1. Fm-3m NbC(100) on P63/mmc GaS(0001): ML-r2SCAN+rVV10 (remark: this method failed a lab check) work of separation 0.48 J/m²
2. CdCN2(01-12)/TbPO4(110) interface: ML-r2SCAN+rVV10 (remark: this method failed a lab check) work of separation 0.78 J/m²
3. BaS3(101)/InP(110) interface, lattice match 2: ML-r2SCAN+rVV10 (remark: this method failed a lab check) work of separation 0.62 J/m²
4. P-3m1 HfTe2(0001) on Fm-3m Rb2SnCl6(111): ML-r2SCAN+rVV10 (remark: this method failed a lab check) work of separation 0.23 J/m²